According to ML-r2SCAN+rVV10, Na₂Hf(OH)₆ in bilayer form (remark: this method failed a lab check) has a work of separation of 0.46 J/m².

According to ML-r2SCAN+rVV10, GeBi₂Se₄ in bilayer form (remark: this method failed a lab check) has a work of separation of 0.30 J/m².

According to ML-r2SCAN+rVV10, bilayer NiTe3 (remark: this method failed a lab check) has a work of separation of 0.53 J/m².

According to ML-r2SCAN+rVV10, MgTl₂Te₄ in bilayer form (remark: this method failed a lab check) has a work of separation of 0.29 J/m².

According to ML-r2SCAN+rVV10, InGeTe in bilayer form (remark: this method failed a lab check) has a work of separation of 0.25 J/m².

According to ML-r2SCAN+rVV10, VRhTe₄ in bilayer form (remark: this method failed a lab check) has a work of separation of 0.42 J/m².

At the ML-r2SCAN+rVV10 level, HfNCl in bilayer form (remark: this method failed a lab check) shows a work of separation of 0.25 J/m².

According to ML-r2SCAN+rVV10, HfCu₂Se₄ in bilayer form (remark: this method failed a lab check) has a work of separation of 0.35 J/m².